# Values estimated by a neural network for possibly hypothetical materials

MoRhGe (Pnma, No. 62) | ML-r2SCAN, quasi-harmonic to first order | mean linear thermal expansion at 300 K by r2SCAN: 8.0 10⁻⁶/K
LaMgAuSn (F-43m) | ML-DFT-r2SCAN | mean linear thermal expansion at 300 K: 20.6 ppm/K
TiMnSi$_2$ (Immm, No. 71) | ML-r2SCAN, quasi-harmonic to first order | mean linear thermal expansion at 300 K by r2SCAN: 8.6 10⁻⁶/K
Ta$_3$Cr$_3$GaGe (Ia-3, No. 206) | ML-r2SCAN, quasi-harmonic to first order | mean linear thermal expansion at 300 K by r2SCAN: 8.1 10⁻⁶/K